| Formula | Symmetry | System | Method | Result |
|---|---|---|---|---|
| PbLa2O5 | Pnma | temperature: 300 | ML-r²SCAN | isotopically pure average lattice thermal conductivity at 300 K (r2SCAN, BTE) 3.6 W/m-K |
| MoNbAlO7 | P-3m1, trigonal | temperature: 300 | ML-r²SCAN | isotopically pure average lattice thermal conductivity at 300 K (r2SCAN, BTE) 4.1 W/m-K |
| VTiMnO4 | Pnnn, orthorhombic | temperature: 300 K | ML-r²SCAN+U | κ_lat without phonon-isotope scattering 9.0 W/m-K |
| ZrTi3O8 | Pm | at 300 K | ML-r²SCAN+rVV10 | κ_lat without phonon-isotope scattering 4.0 W/m-K |
| Sr5GeP2 | Pnma, orthorhombic | temperature: 300 K | ML-r²SCAN+rVV10 | κ_lat without phonon-isotope scattering 1.29 W/m-K |
| CaCu4O3 | P-1 | temperature: 300 | ML-r²SCAN | isotopically pure average lattice thermal conductivity at 300 K (r2SCAN, BTE) 2.76 W/m-K |
| Bi2Sr2GeO7 | P2_1, monoclinic | temperature: 300 K | ML-r²SCAN | κ_lat without phonon-isotope scattering 1.13 W/m-K |
| FeSi2 | Cmce | - | ML-r²SCAN | isotopically pure average lattice thermal conductivity at 300 K (r2SCAN, BTE) 27.5 W/m-K |
| HoLiTe2 | I4_1/amd, tetragonal | temperature: 300 K | ML-r²SCAN+rVV10 | κ_lat without phonon-isotope scattering 1.87 W/m-K |
| MoZn2(ClO4)2 | P-1 | at 300 K | ML-r²SCAN | κ_lat without phonon-isotope scattering 1.58 W/m-K |
| Zr2CoO5 | Cmcm, orthorhombic | temperature: 300 K | ML-r²SCAN+U | κ_lat without phonon-isotope scattering 6.7 W/m-K |
| CoNaF4 | P2_1/c, monoclinic | temperature: 300 K | ML-r²SCAN+U | κ_lat without phonon-isotope scattering 1.85 W/m-K |